# Approximate values from a learned model for possibly hypothetical materials

Sr₆Ca₃In₂Sb₃As₆ [Cmcm] by ML-r2SCAN+rVV10 => C44 23.5 GPa
Sr₄As₂S [I-42d] by ML-DFT (r2SCAN) => magnitude of d_h 0.12 pC/N
Au₄Al [I4/m] by ML-DFT (r2SCAN) => density of states at the Fermi level 0.260 per eV per atom
Zr₂Pd₂InSb [I-42d] by ML-r2SCAN + SOC => spin splitting ΔE_VB 0.00 meV
Rb6MgBr8 [Fm-3m] by ML-r2SCAN+rVV10 shifted to the HSE06 gap => predicted E_onset − E_g 0.052 eV
BaPuFe2F9 [C2/m] by ML-r2SCAN+U shifted to the HSE06 gap => zero-frequency electronic refractive index 1.564
LaTeF₇ [P2₁] by ML-DFT (r2SCAN) => maximum longitudinal piezoelectric voltage coefficient g_33* 174 mV m/N
Co₂NiGe [Fm-3m] by ML-DFT (r2SCAN) => predicted volume deformation potential of the minimum direct band gap -0.35 eV